Learned estimates of DFT results for known or invented materials (not first-principles results)

Task: estimate the ML-r²SCAN shifted to the HSE06 gap result for ordered Zn0.5Cd0.5Sb4O9 [P-1].
Answer: α_dir(589 nm) 0.0 per μm

Q: What does ML-DFT-HSE06 give for CuGaIBr3 [P1]?
A: The estimated min. direct gap (incl. SOC) is 3.14 eV.

Task: estimate the ML-rev-vdW-DF2 result for TiTa2MoO10 [P21/m].
Answer: volume per atom 13.8 Å3/atom

Task: estimate the ML-DFT-r2SCAN result for Ca3Sc2HfP6 [C2/m].
Answer: ωp,max 3.52 eV

Task: estimate the ML-r²SCAN+rVV10 result for C22H26CuF6N6O2Si [P-1].
Answer: hole DOS mass mdh 10.6 m0

Q: What does ML-r²SCAN and r²SCAN+rVV10 give for AlGeSe3 [P-31m]?
A: The high-frequency polarizability α∞ is 19.3 Å³ per formula unit.

Q: What does ML-DFT-r2SCAN give for a neutral Ru vacancy (V_Ru) in Zr3Ru4Sn4 [Immm] (Ru-rich)?
A: The unrelaxed formation energy E_f is 0.89 eV.

Task: estimate the ML-r²SCAN with HSE06 band edges result for NbRh/Si(111), with Ag segregation (remark: this method failed a lab check).
Answer: EF − Ev at the interface 0.59 eV

Task: estimate the ML-DFT-r2SCAN result for a neutral Sc vacancy (V_Sc) in Sc6AuCo5 [Cmmm].
Answer: vacancy-induced change in total magnetic moment 0.427 μ_B

Task: estimate the ML-r²SCAN shifted to the HSE06 gap result for Na2Cr4O13 [P21/c].
Answer: Abbe number 11.7

Task: estimate the ML-DFT-r2SCAN result for Ra6Fe4NiN3O23 [R-3m].
Answer: energy of cohesion 4.76 eV/atom

Task: estimate the ML-DFT-HSE06 result for Hf3CrN6 [Cmc21].
Answer: estimated minimum direct band gap 2.05 eV

Task: estimate the ML-DFT-r2SCAN result for Ca4Pt3 [I-43d].
Answer: reflectance at the dip 36.4 %

Task: estimate the ML-DFT-r2SCAN result for AgHg2GeIO4 [P1].
Answer: C13 30 GPa

Q: What does ML-DFT-r2SCAN give for Mn3Zn6AgIrW [P4mm]?
A: The lateral contraction ratio ν is 0.308.

Task: estimate the ML-r²SCAN+U result for Si3MoO6 [R-3].
Answer: max. phononic bandgap width 78 cm-1